Formula  Space group  System  Theory  Remark  Result
amorphous SiO2/HfO2 with an oxide layer of 75% Ce and 25% Mo  -  -  ML-DFT-r2SCAN  a learned potential made the glass; this method failed a lab check; the HfO2 is largely crystalline  ΔV_th -0.47 V
YAg(100) [Pm-3m]/SrMg2Bi2(0001) [P-3m1]  -  -  ML-r²SCAN+rVV10  this method failed a lab check  W_sep 1.6 J/m²
Mn3 O16 Ru1 Sr8  No. 139  -  ML-DFT-HSE06  -  predicted electronic band gap 0.0 eV
amorphous Mo91Y9 oxide  -  -  ML-r²SCAN+rVV10  a learned potential made the glass  Young's modulus E 43 GPa
F10 K4 W1  No. 8  -  ML-DFT-r2SCAN  -  effective mass of holes 27 m_e
Be1 Fe1 Si1(001)  No. 11  -  ML-DFT-r2SCAN  -  surface energy σ 2.0 J/m²
PdSi on GaN(10-10)  -  -  ML-r²SCAN with HSE06 band edges  this method failed a lab check  Schottky barrier to the conduction band 0.8 eV
In6S7(001) [P21/m]/MgF2(100) [P42/mnm]  -  -  ML-r²SCAN+rVV10  this method failed a lab check  W_sep 0.3 J/m²
CuCdAlTe3  Cm  -  ML-DFT-r2SCAN  -  electron band mass 0.14 m_e
Co1 Mn3  No. 44  -  ML-DFT-r2SCAN  -  predicted electronic band gap 0.0 eV
GeSeS  Cc  N on S's site, in the growth that favours it most  ML-r²SCAN with HSE06 band edges  further charges may be stable  E_form (E_F at midgap) 2.5 eV
CsTlI2  R-3m  -  ML-r²SCAN+rVV10  -  bulk modulus B_0 14 GPa